Compound & Space group & Case & Method & Remark & Result \\
\hline
hexagonal Co (10-11)/cubic InAs (110) & - & - & ML-r2SCAN+rVV10 with HSE06 band edges & this method failed a lab check & electron barrier -0.5 eV \\
single-layer Bi$_{2}$Te$_{3}$ supported on Ti (0001) & - & - & ML-r2SCAN+rVV10 & - & unrelaxed work of separation 3.7 J/m² \\
IrC on top of a-ZrO$_{2}$ & - & - & ML-r2SCAN meta-GGA & a learned potential made the glass; this method failed a lab check & effective work function 4.5 eV \\
Cs2Ag2PdBr6 & C2/m & - & ML-r2SCAN+rVV10 & - & energy of formation -1.0 eV per atom \\
AgI$_{3}$O$_{8}$ & P-4, tetragonal & at T = 300 K & ML-r2SCAN meta-GGA & - & isotopically pure lattice thermal conductivity 0.8 W/(m K) \\
Ag2F3 & C2/c & - & ML-r2SCAN meta-GGA & - & static permittivity 11 \\
BaCdGeS$_{4}$ & Ama2, orthorhombic & - & ML-TASK & - & estimated band gap 3.6 eV \\
AlP$_{0.125}$As$_{0.875}$/GaAs heterojunction (substrate: Hg$_{0.6875}$Zn$_{0.3125}$Se(001)) & - & - & ML-HSE06+SOC & this method failed a lab check & hole barrier from the first layer into the second -0.6 eV \\
Ba$_{3}$Ag$_{4}$Ga$_{4}$(001) & Immm, orthorhombic & - & ML-r2SCAN meta-GGA & - & work function 2.6 eV \\
amorphous In$_{27.9}$Al$_{8.2}$Zn$_{4.9}$O$_{59}$ & - & - & ML-r2SCAN+rVV10 & a learned potential made the glass & density 6.1 g/cm³ \\
amorphous Si$_{11.2}$La$_{10.2}$Ti$_{8.1}$Hf$_{5.6}$O$_{65}$ & - & - & ML-r2SCAN+rVV10 & a learned potential made the glass & density 5.1 g/cm³ \\
Lu2CdS4 & I-42d & interstitial S & ML-r2SCAN with HSE06 band edges & further charges may be stable & transition level above valence band (+1/0) 0.7 eV \\
Sr2Y2O5 & Pnma & (011) surface & ML-r2SCAN meta-GGA & - & ionization potential 4.3 eV \\
KCoO2 & P3121 & - & ML-r2SCAN+U & without LO-TO splitting & top optical phonon 741 cm⁻¹ \\
a-Sr$_{0.6}$Be$_{0.4}$O on a single-layer WS$_{2}$ substrate & - & - & ML-r2SCAN with hybrid band edges & a learned potential made the glass; this method failed a lab check & electron barrier 3.3 eV \\
ScNi$_{2}$Ga/CdS (10-10) Schottky junction & - & - & ML-r2SCAN meta-GGA & - & interface energy -0.9 J/m² \\